Surrogate-model predictions

crystal & symmetry & system & method & migration barrier [eV] \\
\hline
polar orthorhombic hafnia & Pca2$_{1}$ & diffusion of interstitial nitrogen, q = -1 & ML-HSE & 1.03 \\
rutile titanium dioxide & P4$_{2}$/mnm & vacancy-mediated calcium diffusion on the titanium sublattice, q = -6 & estimated r²SCAN & 1.88 \\
4H-silicon carbide & P6$_{3}$mc & vacancy-mediated iodine diffusion on the carbon sublattice, q = +1 & surrogate r²SCAN & 5.23 \\
zinc oxide (ZnO) & - & vacancy-mediated iron diffusion on the zinc sublattice, q = -1 & ML-predicted r²SCAN & 1.16 \\
cadmium telluride (CdTe) & - & vacancy-mediated antimony diffusion on the cadmium sublattice, q = +1 & estimated r²SCAN & 1.53 \\
La2O3 & P-3m1 & Te migration by the interstitial mechanism, hexagonal, charge +4 & ML-predicted HSE & 1.88 \\
gallium phosphide (GaP) & - & diffusion of interstitial bromine, q = +1 & surrogate HSE & 1.31 \\
fluorite-type calcium fluoride & Fm$\bar{3}$m & diffusion of interstitial nickel, q = +1 & ML-predicted r²SCAN & 1.55 \\
aluminum nitride (AlN) & - & diffusion of interstitial arsenic, q = +1 & surrogate r²SCAN & 1.33 \\
wurtzite beryllium oxide & P6$_{3}$mc & diffusion of interstitial carbon, q = +4 & ML-estimated r²SCAN & 2.37 \\
ZrO2 & P21/c & vanadium migration by the interstitial mechanism, monoclinic, charge +3 & ML-estimated r²SCAN & 2.31 \\
aluminum arsenide (AlAs) & - & diffusion of interstitial tungsten, q = 0 & ML-estimated r²SCAN & 1.57 \\
zinc telluride (ZnTe) & - & diffusion of interstitial sulfur, q = -2 & ML-estimated r²SCAN & 1.27 \\
zircon-type ZrSiO$_{4}$ & I4$_{1}$/amd & diffusion of interstitial iron, q = +1 & ML-HSE & 0.44 \\
β-gallium(III) oxide & C2/m & vacancy-mediated selenium diffusion on the oxygen sublattice, q = +2 & ML-predicted r²SCAN & 2.39 \\
bixbyite scandia & Ia$\bar{3}$ & diffusion of interstitial palladium, q = +2 & estimated r²SCAN & 1.82 \\
SiO2 & P3221 & H migration by the interstitial mechanism, α-quartz, charge +1 & surrogate r²SCAN & 0.43 \\
rhombohedral LAO & R$\bar{3}$c & diffusion of interstitial bismuth, q = +1 & estimated r²SCAN & 1.12 \\
SnO & P4/nmm & S migration by the interstitial mechanism, tetragonal, charge 0 & ML-estimated HSE & 0.9 \\
rhombohedral yttrium oxyfluoride & R$\bar{3}$m & diffusion of interstitial sodium, q = +1 & estimated r²SCAN & 1.96 \\
Ge & Fd-3m & Sn migration by the vacancy mechanism, diamond-cubic, on Ge's site, paired with a vacancy of Ge, charge -2 & ML-estimated r²SCAN & 1.14 \\
gallium antimonide (GaSb) & - & diffusion of interstitial nitrogen, q = -2 & surrogate HSE & 1.15 \\
iridium (Ir) & - & vacancy-mediated tungsten diffusion on the iridium sublattice & estimated r²SCAN & 2.61 \\
corundum aluminum oxide & R$\bar{3}$c & diffusion of interstitial manganese, q = +2 & ML-estimated HSE & 3.44 \\